Ca3Mg5Br16 (P1) was studied in ML-r2SCAN+rVV10, where its predicted energy band gap equals 4.82 eV. Within ML-DFT-r2SCAN, Ti3In2N (P4132) is found to have a predicted energy band gap of 0.00 eV.